At the ML-DFT-r2SCAN level, the crystalline Ag₃TaN₄/a-HfO₂ interface, with 4.5 O/nm² at the interface (remark: a learned potential made the glass) shows a work of adhesion W_ad for rigid separation of 2.90 J m⁻². At the ML-DFT-r2SCAN level, IrAu on amorphous ZrO2 (remark: a learned potential made the glass) shows a work of adhesion W_ad for rigid separation of 0.74 J m⁻².